1L-SnS/Pt3Sn (111)
functional: ML-r2SCAN+rVV10
unrelaxed work of adhesion: 1.67 J m-2

1L-SnS/1T-TaSe2
functional: ML-r2SCAN+rVV10
unrelaxed work of adhesion: 0.36 J m-2

1L-GaTe/IrTe2
functional: ML-r2SCAN+rVV10
unrelaxed work of adhesion: 0.27 J m-2

1L-MoS2/WSi2 (110)
functional: ML-r2SCAN+rVV10
unrelaxed work of adhesion: 0.95 J m-2

1L-MoTe2/Au (111)
functional: ML-r2SCAN+rVV10
unrelaxed work of adhesion: 0.77 J m-2

1L-α-In2Se3 (tetrahedral In down)/CoSi2 (110)
functional: ML-r2SCAN+rVV10
unrelaxed work of adhesion: 0.82 J m-2

monolayer phosphorene on Ir(111)
functional: ML-r2SCAN+rVV10
unrelaxed work of adhesion: 3.42 J m-2

1L-MoSSe (S side down)/NbSe2
functional: ML-r2SCAN+rVV10
unrelaxed work of adhesion: 0.31 J m-2

monolayer SnS on W(100)
functional: ML-r2SCAN+rVV10
unrelaxed work of adhesion: 4.72 J m-2

1L-InSe/Rh (100)
functional: ML-r2SCAN+rVV10
unrelaxed work of adhesion: 1.89 J m-2

1L-ZrNCl/VN (100)
functional: ML-r2SCAN+rVV10
unrelaxed work of adhesion: 0.54 J m-2

1L-HfSe2/Ru (10-11)
functional: ML-r2SCAN+rVV10
unrelaxed work of adhesion: 1.45 J m-2